Estimated by a model fitted to DFT

ML-HSE06 gives Ge on the Si site paired with P replacing a Si atom in β-Si3N4 in P63/m a binding energy (positive if they attract) (Ge_Si(-2) + P_Si(-3) → Ge_Si–P_Si(-5)) of -1.52 eV.
ML-predicted HSE06 gives a complex of lithium on the titanium site and rhenium on the titanium site in rutile (TiO2) a binding energy (positive if they attract) (between neutral defects) of 6.36 eV.
ML-predicted HSE06 predicts that a nearest-neighbor pair of P at a Ga site and F substituting for O in InGaZnO4 in P2/m (an ordered alloy) has a binding energy in the neutral charge state of 0.43 eV.
ML-HSE06 predicts that the nearest-neighbour configuration of the Te_O substitutional defect and substitutional C on the O site in β-Ga2O3 has a binding energy (positive if they attract) (C_O(+4) + Te_O(0) → C_O–Te_O(+4)) of 0.14 eV.
ML-estimated HSE06 gives a Ni_i interstitial beside In at a Ga site in wurtzite GaN in P63mc a binding energy (positive if they attract) (In_Ga(0) + Ni_i(+1) → In_Ga–Ni_i(+1)) of 0.05 eV.
ML-predicted HSE06 predicts that C on O's site next to W on Hf's site in monoclinic HfO2 has a binding energy of the neutral pair of 3.41 eV.
estimated HSE06 predicts that one Sr atom in place of a host Ce atom with a single Ta atom replacing Ce as its nearest neighbour in ceria (CeO2) in Fm-3m has a binding energy (positive if they attract) (Sr_Ce(-1) + Ta_Ce(+1) → Sr_Ce–Ta_Ce(0)) of 0.68 eV.
estimated HSE06 gives Be on Al's site next to Cl on O's site in α-Al2O3 in R-3c a complex binding energy for total charge 0 of 1.54 eV.
estimated HSE06 predicts that boron replacing a carbon atom next to bismuth in place of one silicon atom in 4H-SiC in P63mc has a binding energy with pair and constituents neutral of 3.13 eV.
ML-predicted HSE06 predicts that a complex of In on the Ge site and Si substituting for Ge in germanium has a binding energy for In_Ge(-1) + Si_Ge(0) → In_Ge–Si_Ge(-1) of 0 eV.
ML-HSE06 predicts that a single N interstitial paired with F substituting for O at nearest-neighbour distance in alpha-quartz SiO2 in P3221 has a binding energy for E_F pinned at the valence band's top of -1.54 eV.
estimated HSE06 gives a nearest-neighbor pair of Li on the Ge site and a Hf atom occupying a Ge site in quartz-type GeO2 a complex binding energy, Hf_Ge(0) + Li_Ge(-2) → Hf_Ge–Li_Ge(-2) of 0.72 eV.
ML-estimated HSE06 predicts that Ag replacing a Zn atom paired with Hf substituting for Zn in B4 ZnO has an equilibrium binding energy at the conduction band's bottom of 1.06 eV.
ML-predicted HSE06 predicts that the Be_In-C_In pair in zinc-blende InP has a binding energy evaluated at mid-gap of 0.27 eV.
ML-HSE06 predicts that the first-neighbour pair formed by an extra Cu atom between lattice sites and a vacancy left by a missing Si atom in silicon has a binding energy (positive if they attract) (v_Si(-1) + Cu_i(+1) → v_Si–Cu_i(0)) of 1.69 eV.
estimated HSE06 gives substitutional Al on the Ti site next to substitutional Hf on the Ti site in tetragonal SrTiO3 a binding energy (positive if they attract) (Al_Ti(+1) + Hf_Ti(0) → Al_Ti–Hf_Ti(+1)) of 0.04 eV.
ML-predicted HSE06 predicts that B on Al's site next to interstitial Li in wurtzite AlN has a stabilization energy of the pair in B_Al(0) + Li_i(+1) → B_Al–Li_i(+1) of 0.49 eV.
ML-estimated HSE06 gives the nearest-neighbour configuration of Si substituting for W and the Al-on-W substitution in bulk 2H-WS2 a binding energy of the -2 complex of 0.09 eV.
ML-predicted HSE06 predicts that La on the Zr site paired with interstitial Mn in ZrSiO4 in I41/amd has a binding energy (positive if they attract) (La_Zr(-1) + Mn_i(0) → La_Zr–Mn_i(-1)) of 0.3 eV.
estimated HSE06 predicts that Na replacing a Si atom paired with a Cu atom at an interstitial site in hafnon (HfSiO4) has a binding energy for E_F pinned at the conduction band's bottom of -0.33 eV.
ML-estimated HSE06 predicts that the Nb_Sn-Li_i pair in rutile SnO2 has a stabilization energy of the pair in Nb_Sn(+1) + Li_i(+1) → Nb_Sn–Li_i(+2) of -0.27 eV.
surrogate HSE06 predicts that Mo on Si's site next to a vacancy of N in Si2N2O in Cmc21 has a neutral binding energy of 2.54 eV.
surrogate HSE06 predicts that Mn on the Ga site next to S replacing a P atom in cubic GaP has an energy gain upon Mn_Ga(-2) + S_P(+1) → Mn_Ga–S_P(-1) of 1.29 eV.
surrogate HSE06 predicts that a Mn_i interstitial beside a K atom occupying a Sc site in cubic Sc2O3 has a charge-neutral pair binding energy of 5.35 eV.
ML-predicted HSE06 predicts that a complex of substitutional La on the Zr site and the Na_Zr substitutional defect at nearest-neighbour separation in monoclinic ZrO2 has a complex binding energy for total charge -2 of 0.53 eV.
ML-predicted HSE06 predicts that the La_B-V_N complex in BN in F-43m has a defect-pair binding energy for La_B(+1) + v_N(+2) → La_B–v_N(+3) of 3.59 eV.
estimated HSE06 gives Sn substituting for Mo paired with the N_S substitutional defect at nearest-neighbour distance in molybdenite (MoS2) in P63/mmc an association energy for N_S(-1) + Sn_Mo(-1) → N_S–Sn_Mo(-2) of -0.19 eV.
ML-HSE06 gives a Mo atom occupying an In site next to a W atom occupying an In site in c-In2O3 a charge-conserving binding energy for Mo_In(+3) + W_In(+3) → Mo_In–W_In(+6) of -2.61 eV.
surrogate HSE06 predicts that Ca on La's site next to Nb on La's site in hexagonal La2O3 has an association energy for Ca_La(0) + Nb_La(+2) → Ca_La–Nb_La(+2) of 0.38 eV.
ML-estimated HSE06 predicts that a complex of the Ta_Zn substitutional defect and the Li interstitial at nearest-neighbour separation in sphalerite ZnSe has a binding energy in the neutral charge state of 0.74 eV.
ML-HSE06 gives a nearest-neighbor pair of interstitial oxygen and sodium replacing a zinc atom in zinc-blende ZnS a neutral binding energy of 1.21 eV.
ML-estimated HSE06 predicts that Al on Ga's site next to interstitial Ga in cubic GaAs has a binding energy of the neutral pair of 0.18 eV.